A fitted model's guesses for real and hypothetical materials (not first-principles results):

an ML model of the study of adsorption in HSE06+D4 (starting from r2SCAN's structures) run on AsMgPSi (space group Cc), (010) surface plane finished: adsorption energy of O by HSE06+D4 = -0.1 eV
ML-HSE06 run on C20H24N2O14Cs2 (space group P-1), (001) surface plane, from the bulk band edges finished: ionization energy = 6.4 eV